Surrogate-model predictions

ML-estimated hybrid DFT (HSE06) run on B4 ZnO, (Ga_O + C_O) complex finished: E_b (C_O[0] + Ga_O[+1] → (C_O-Ga_O)[+1], energy released on pairing) = 1.78 eV
ML-hybrid DFT (HSE06) run on alpha-Al2O3 [R-3c], (K_i + S_O) complex finished: E_b (S_O[+2] + K_i[+1] → (S_O-K_i)[+3], energy released on pairing) = -0.37 eV
ML-hybrid DFT (HSE06) run on α-quartz SiO2 [P3_221], (K_i + Sn_Si) complex (remark: shallow levels aren't counted) finished: ε(-1/+1) − E_v = 4.98 eV
ML-estimated DFT (r2SCAN) run on HfO2 [P21/c], Sr migration by the interstitial mechanism, monoclinic, charge +2 finished: migration barrier = 2.35 eV